Estimates for ideal, clean interfaces

Compound  Theory  Remark  Result
Pnma Ca2Sn(100) on P63mc ZnO(10-10)  estimated r2SCAN+rVV10  -  work of separation per unit area 1.71 J/m²
F-43m TiPtSn(110) on Fm-3m NaBr(100)  estimated r2SCAN+rVV10  -  work of separation per unit area 0.53 J/m²
orthorhombic Pd3Te2 (010)/cubic GaAs (110)  estimated r2SCAN+rVV10  this method failed a lab check: work of separation  work of separation per unit area 1.16 J/m²
L12-ordered CuAu3 (111)/CsCl-type YAg (110)  estimated r2SCAN+rVV10  -  work of separation per unit area 2.86 J/m²
cubic ScNiSb (110)/orthorhombic LaLuO3 (001)  estimated r2SCAN+rVV10  -  work of separation per unit area 2.04 J/m²
cubic VH2 (110)/trigonal MgI2 (0001)  estimated r2SCAN+rVV10  this method failed a lab check: work of separation  work of separation per unit area 0.32 J/m²
orthorhombic AuSn4 (001)/tetragonal Nb3B2 (100)  estimated r2SCAN+rVV10  -  work of separation per unit area 2.74 J/m²
orthorhombic V2C (110)/cubic HfRu (110)  estimated r2SCAN+rVV10  -  work of separation per unit area 4.15 J/m²
Tl (0001) on top of NbC (110) (rock salt structure)  estimated r2SCAN+rVV10  this method has passed no lab check, and failed one on pairs that react  interface separation energy 1.81 J/m²
Pnma ZrPtGe(001) on Im-3m Na(110)  estimated r2SCAN+rVV10  -  work of separation per unit area 1.54 J/m²
orthorhombic Nb5B6 (010)/cubic MgSe2 (100)  estimated r2SCAN+rVV10  this method failed a lab check: work of separation  work of separation per unit area 2.94 J/m²
cubic CuCl (100)/cubic PbTiO3 (100)  estimated r2SCAN+rVV10  -  work of separation per unit area 0.86 J/m²